| compound | space group | case | functional | result |
|---|---|---|---|---|
| NiMnO3 | R-3 | - | ML-r2SCAN+U | phonon contribution to the Helmholtz free energy (T = 1000 K) -158 meV per atom |
| Ba3Ge2As2 | Immm | - | ML-r2SCAN+rVV10 | modulus of elasticity in tension 52 GPa |
| NiRh2 | Immm | - | ML-r²SCAN | C66 164.6 GPa |
| Ca4GeTe5 | I4 | - | ML-r2SCAN+rVV10 and r2SCAN | C66 28.3 GPa |
| C16H17ClO4 | P-1 | - | ML-r2SCAN+rVV10 shifted to the HSE06 gap | lowest photon energy with direct absorption coefficient α_dir ≥ 10 μm⁻¹ 4.37 eV |
| CeH2CAs2O6 | C2/m | temperature: 300 K | ML-r2SCAN+U | κ_L 2.96 W/(m·K) |
| Ge9H6FPO3S | P-1 | - | ML-r2SCAN+rVV10 shifted to the HSE06 gap | long-wavelength refractive index 2.40 |
| SrZrBi2 | R-3m | - | ML-r2SCAN+rVV10 | SOC-corrected formation energy -0.77 eV/atom |